Surrogate-model predictions

## monoclinic HZO (Pc, #7), complex formed by a substitutional Ge impurity at the Zr site and an O-site vacancy, ordered mixed crystal
surrogate hybrid DFT (HSE06) results
E$_{bind}$ for Fermi level at the host's own trapped hole's level (positive = bound): 0.58 eV

## zincblende GeSi, complex formed by a substitutional Ga impurity at the Si site and a substitutional Re impurity at the Si site, ordered mixed crystal
ML-predicted hybrid DFT (HSE06) results
E$_{bind}$ for Ga$_\text{Si}^{-}$ + Re$_\text{Si}^{0}$ ⇌ (Ga$_\text{Si}$–Re$_\text{Si}$)$^{-}$ (positive = bound): 0.09 eV

## wurtzite gallium nitride, complex formed by a substitutional Zr impurity at the Ga site and interstitial N
surrogate hybrid DFT (HSE06) results
E$_{bind}$ for Zr$_\text{Ga}^{+}$ + N$_\text{i}^{+}$ ⇌ (Zr$_\text{Ga}$–N$_\text{i}$)$^{2+}$ (positive = bound): -0.47 eV

## 4H-silicon carbide (P6$_{3}$mc, #186), complex formed by a substitutional Ag impurity at the Si site and a substitutional Al impurity at the Si site
ML-estimated hybrid DFT (HSE06) results
E$_{bind}$ for neutral pair from neutral constituents (positive = bound): 0.52 eV

## diamond-cubic germanium, complex formed by a substitutional P atom and the K interstitial
estimated hybrid DFT (HSE06) results
E$_{bind}$ for P$_\text{Ge}^{+}$ + K$_\text{i}^{+}$ ⇌ (P$_\text{Ge}$–K$_\text{i}$)$^{2+}$ (positive = bound): -0.29 eV

## monoclinic hafnium oxide, complex formed by a substitutional Fe impurity at the Hf site and the C interstitial
estimated hybrid DFT (HSE06) results
E$_{bind}$ for Fe$_\text{Hf}^{-}$ + C$_\text{i}^{0}$ ⇌ (Fe$_\text{Hf}$–C$_\text{i}$)$^{-}$ (positive = bound): 1.5 eV

## silicon-I, complex formed by the C interstitial and the vanadium interstitial
ML-estimated hybrid DFT (HSE06) results
E$_{bind}$ for neutral pair from neutral constituents (positive = bound): 2.29 eV

## beta-gallium oxide, complex formed by a substitutional N impurity at the O site and a substitutional Y impurity at the Ga site
ML-predicted hybrid DFT (HSE06) results
E$_{bind}$ for neutral pair from neutral constituents (positive = bound): -0.44 eV

## bixbyite indium oxide, complex formed by a substitutional Ni impurity at the In site and the Co interstitial
ML-hybrid DFT (HSE06) results
E$_{bind}$ for neutral pair from neutral constituents (positive = bound): 2.24 eV

## rutile germanium dioxide (P4$_{2}$/mnm, #136), complex formed by the Be interstitial and the Cu interstitial
surrogate hybrid DFT (HSE06) results
E$_{bind}$ for Be$_\text{i}^{2+}$ + Cu$_\text{i}^{0}$ + 2 e⁻ ⇌ (Be$_\text{i}$–Cu$_\text{i}$)$^{0}$ (positive = bound): 1.09 eV

## C (Fd-3m), As on C's site next to Bi on C's site
ML-estimated hybrid DFT (HSE06) results
E$_{bind}$ for As$_\text{C}^{+}$ + Bi$_\text{C}^{+}$ ⇌ (As$_\text{C}$–Bi$_\text{C}$)$^{2+}$ (positive = bound): -3.13 eV

## α-quartz silica (P3$_{2}$21, #154), complex formed by a substitutional Ag impurity at the Si site and a substitutional Se impurity at the O site
ML-predicted hybrid DFT (HSE06) results
E$_{bind}$ for Ag$_\text{Si}^{+}$ + Se$_\text{O}^{+}$ ⇌ (Ag$_\text{Si}$–Se$_\text{O}$)$^{2+}$ (positive = bound): 5.96 eV

## alpha-alumina (R$\bar{3}$c, #167), complex formed by a substitutional N impurity at the O site and the Fe interstitial
estimated hybrid DFT (HSE06) results
E$_{bind}$ for N$_\text{O}^{-}$ + Fe$_\text{i}^{+}$ ⇌ (N$_\text{O}$–Fe$_\text{i}$)$^{0}$ (positive = bound): 1.01 eV

## hexagonal boron nitride, complex formed by a substitutional Mg impurity at the B site and a substitutional Nb impurity at the B site
ML-estimated hybrid DFT (HSE06) results
E$_{bind}$ for Mg$_\text{B}^{0}$ + Nb$_\text{B}^{+}$ ⇌ (Mg$_\text{B}$–Nb$_\text{B}$)$^{+}$ (positive = bound): 2.65 eV

## zinc-blende InP (F-43m), Li on In's site next to a vacancy of In
ML-estimated hybrid DFT (HSE06) results
E$_{bind}$ for Li$_\text{In}^{0}$ + V$_\text{In}^{0}$ + h⁺ ⇌ (Li$_\text{In}$–V$_\text{In}$)$^{+}$ (positive = bound): 1.41 eV

## cubic scandium oxide (Ia$\bar{3}$, #206), complex formed by a substitutional Ga impurity at the Sc site and a substitutional Ga impurity at the Sc site
ML-estimated hybrid DFT (HSE06) results
E$_{bind}$ for Ga$_\text{Sc}^{2-}$ + Ga$_\text{Sc}^{0}$ ⇌ (Ga$_\text{Sc}$–Ga$_\text{Sc}$)$^{2-}$ (positive = bound): 0.28 eV